Estimated by a model fitted to DFT

crystal & space group & case & theory & remark & result \\
\hline
wurtzite BeO & P63mc & Nb substituting for Be and a vacancy on the Be sublattice on neighbouring sites & ML-HSE06 & shallow levels aren't counted & ε(+2/+1) referenced to the valence band edge 0.84 eV \\
Hf0.5Zr0.5O2 in hafnia's polar orthorhombic form, with Hf and Zr in alternate (001) planes & - & Sr_Zr-W_Zr complex & ML-predicted HSE06 & shallow levels aren't counted & transition level for -3/-4 relative to the VBM 5.26 eV \\